Task: estimate the ML-r2SCAN result for C24H28Co2 in P-1.
Answer: static k value 4.1

Task: estimate the ML-r2SCAN+rVV10 with HSE06 band edges result for Sb at the Te position in KSmTe2 in No. 166 (under the most favorable growth conditions for the defect) (remark: further charges may be stable).
Answer: formation energy with the Fermi level at midgap 0.9 eV

Q: What does ML-r2SCAN+rVV10 give for a (201)-oriented surface of Cs3SI in No. 62?
A: The ionisation energy is 2.8 eV.

Q: What does ML-r2SCAN give for the (31-2) surface of Ca2FeHf3N6 in P2/m?
A: The hydrogen adsorption energy calculated with the r²SCAN functional is -0.5 eV.

Task: estimate the ML-r2SCAN result for Ta2RhAu in No. 99.
Answer: free-carrier plasma frequency 4.3 eV

Q: What does an ML model of the study of adsorption in HSE06+D4 (starting from r2SCAN's structures) give for the (112) surface of Ti4Co5Ni in P4/mmm?
A: The H adsorption energy (HSE06+D4) is -1.1 eV.

Task: estimate the ML-r2SCAN result for Sc4GaGe10Ru6Au5 in No. 59.
Answer: G 64 GPa

Q: What does ML-r2SCAN+rVV10 with HSE06 band edges give for 1L WSi2N4 contacted by TiTe2 (remark: this method failed a lab check)?
A: The Schottky barrier to the conduction band is 2.0 eV.

Q: What does ML-r2SCAN give for amorphous tungsten-magnesium-silicon (63 at.% W, 9 at.% Mg and 28 at.% Si) (remark: a learned potential made the glass)?
A: The formation energy is 0.2 eV per atom.

Task: estimate the ML-r2SCAN result for La dissolved in Ag at 700 K.
Answer: ΔG_seg at grain boundaries -0.9 eV

Task: estimate the ML-r2SCAN+rVV10 result for C10H11BrO2Hf in No. 2.
Answer: CBM effective mass 8 m_0

Task: estimate the ML-r2SCAN+rVV10 result for monolayer WS2 on ZrSiSe.
Answer: unrelaxed work of separation W_sep 0.3 J m⁻²

Q: What does ML-r2SCAN give for La2Ru3Sn5 in No. 72?
A: The formation enthalpy is -0.5 eV per atom.

Q: What does ML-r2SCAN+rVV10, quasi-harmonic to first order give for Mg3Zn3Si3Sb4Te18 in No. 143?
A: The r2SCAN-calculated average linear thermal expansivity at T = 300 K is 10 10⁻⁶/K.

Task: estimate the ML-r2SCAN+rVV10 with HSE06 band edges result for C2/m SrBi2O4(100) on P3121 AlPO4(10-10).
Answer: ΔEv (film relative to the substrate) 4.4 eV

Task: estimate the ML-r2SCAN+rVV10 result for Y2Mg2Zr6Sc9Sb11 in No. 111.
Answer: G 50 GPa

Q: What does ML-r2SCAN+rVV10 give for a neutral P vacancy in ZnSi8P in P-3m1 (P-rich)?
A: The ΔEf is 3.4 eV.

Q: What does ML-r2SCAN+rVV10 give for 1L MoSSe (S side down) contacted by Mg(0001)?
A: The unrelaxed work of separation W_sep is 0.7 J m⁻².

Q: What does ML-r2SCAN+rVV10 give for Cs7Sr7O9(BO3) in No. 146?
A: The predicted energy band gap is 2.3 eV.

Task: estimate the ML-r2SCAN+rVV10 result for a neutral Ba vacancy defect in Ba3SiBr2 in No. 70 (at the Ba-rich extreme).
Answer: ΔEf 2.6 eV

Q: What does ML-r2SCAN+rVV10 give for a (010)-oriented surface of TaTc in No. 65?
A: The work function Φ is 4.8 eV.

Q: What does ML-r2SCAN give for ScTa3Mn8 in P3m1?
A: The free-carrier plasma frequency is 1.5 eV.

Task: estimate the ML-r2SCAN+rVV10 with HSE06 band edges result for a Fm-3m SrTe(100)/P63mc BeO(10-10) stack, fit 2.
Answer: ΔEv (film relative to the substrate) 3.8 eV

Q: What does ML-r2SCAN give for Zr2Mn3Cu in No. 194?
A: The free-carrier plasma frequency is 2.2 eV.

Task: estimate the ML-r2SCAN result for a (102)-oriented surface of Cu2BeGeTe4 in No. 121.
Answer: specific surface energy 0.4 J m⁻²

Q: What does ML-r2SCAN+rVV10 give for amorphous Hf81Zr12Mg7 oxynitride with 35% N (remark: a learned potential made the glass)?
A: The formation energy is -3.0 eV per atom.

Q: What does ML-r2SCAN give for Mg8CoGa2 in P21/c?
A: The G is 26 GPa.

Q: What does ML-r2SCAN+U give for a neutral Ti vacancy defect in LaTi5WO12 in No. 43 (at the Ti-rich extreme)?
A: The ΔEf is 2.9 eV.

Q: What does ML-r2SCAN give for crystalline Ag3Mo on amorphous ZrO2 (remark: a learned potential made the glass)?
A: The unrelaxed work of separation is 1.2 J m⁻².

Task: estimate the ML-r2SCAN+rVV10 with HSE06 band edges result for an I4/mmm Li2CN2(101)/Pm-3m BaSnO3(100) stack.
Answer: ΔEv (film relative to the substrate) 1.1 eV

Task: estimate the ML-r2SCAN+rVV10 result for P42/nmc HfO2(001) on F-43m AlP(100) (remark: this method failed a lab check).
Answer: work of separation 1.5 J m⁻²

Task: estimate the ML-r2SCAN+rVV10 result for the (11-23) surface of CsIn2Sb2 in R-3m.
Answer: specific surface energy 0.4 J m⁻²